# Values estimated by a neural network for real and hypothetical materials

Q: What does ML-r²SCAN give for Ta4GeN2As in P-6m2?
A: The crystal density is 13.4 g/cc.

Q: What does ML-r²SCAN give for Sn₇Ba₄K₂Sb₂O₂₄ in No. 12 (T = 300 K)?
A: The τ_median of heat-conducting phonons is 12.5 ps.